Estimated by a model fitted to DFT

Q: What does ML-predicted hybrid DFT (HSE06) give for Se on S's site next to Y on Mo's site in 2H-MoS2 (P63/mmc)?
A: The complex binding energy (energy cost of separating the pair) for Fermi energy at the valence band edge is -0.01 eV.

Q: What does ML-predicted hybrid DFT (HSE06) give for fluorine replacing carbon adjacent to a carbon interstitial (F(C)–C(i)) in 4H-silicon carbide?
A: The complex binding energy (energy cost of separating the pair) for neutral pair from neutral constituents is 4.99 eV.

Task: estimate the ML-estimated hybrid DFT (HSE06) result for carbon replacing oxygen adjacent to magnesium replacing scandium (C(O)–Mg(Sc)) in bixbyite scandium oxide.
Answer: complex binding energy (energy cost of separating the pair) for (C(O)–Mg(Sc))³⁺ formed from C(O)⁴⁺ + Mg(Sc)⁻ 2.06 eV

Q: What does ML-DFT (r2SCAN) give for diffusion of the Te(Ge)-V(Ge) complex in germanium (q = 0)?
A: The migration barrier is 1.26 eV.

Task: estimate the ML-estimated hybrid DFT (HSE06) result for arsenic replacing indium adjacent to a fluorine interstitial (As(In)–F(i)) in bixbyite indium oxide (remark: shallow levels aren't counted).
Answer: ε(2+/+) − Ev 0.29 eV

Q: What does ML-predicted hybrid DFT (HSE06) give for arsenic replacing oxygen adjacent to yttrium replacing aluminum (As(O)–Y(Al)) in alpha-alumina?
A: The complex binding energy (energy cost of separating the pair) for (As(O)–Y(Al))²⁺ formed from As(O)²⁺ + Y(Al)⁰ is 0.73 eV.

Task: estimate the ML-estimated hybrid DFT (HSE06) result for diffusion of the Ge(Ga)-V(Ga) complex in gallium antimonide (q = 0).
Answer: migration barrier 1.68 eV

Q: What does ML-hybrid DFT (HSE06) give for phosphorus replacing nitrogen adjacent to yttrium replacing gallium (P(N)–Y(Ga)) in gallium nitride?
A: The complex binding energy (energy cost of separating the pair) for (P(N)–Y(Ga))⁵⁺ formed from P(N)⁺ + Y(Ga)⁰ + 4 h⁺ is 0.24 eV.